A fitted model's guesses (not calculations):

| Compound | Symmetry | Theory | Remark | Predicted band gap [eV] |
|---|---|---|---|---|
| NaTlSnO4 | Pmc21 | ML-hybrid DFT (HSE06) | - | 2.2 |
| IrPt4Tl7 | P-3m1, no. 164 | ML-hybrid DFT (HSE06) | - | 0.0 |
| Br8CsK4Rb3 | R-3m, no. 166 | ML-hybrid DFT (HSE06) | - | 5.5 |
| FeHo4O7 | Cmcm, no. 63 | ML-GW (G0W0@r2SCAN) | 4f levels left out | 2.3 |
| Mn2Te3Pt4O15 | P-1 | ML-hybrid DFT (HSE06) | - | 1.8 |
| CdMg4NiO7Zn | R3m, no. 160 | ML-hybrid DFT (HSE06) | - | 3.1 |
| CdSe | Pm-3n, no. 223 | ML-HSEsol | - | 1.7 |
| O4PbSi | I-4, no. 82 | ML-hybrid DFT (HSE06) | - | 3.4 |
| O3Rb2Rh | Cmcm, no. 63 | ML-hybrid DFT (HSE06) | - | 2.0 |
| Ca9Ge6N4P8 | Cc, no. 9 | ML-hybrid DFT (HSE06) | - | 1.5 |
| MgZnLu2GeTe3 | Pc | ML-DD-r2SCANH with spin-orbit coupling | - | 0.9 |
| Cl21Cs2Dy3K7Sb | P-1, no. 2 | ML-hybrid DFT (HSE06) | 4f levels left out | 4.8 |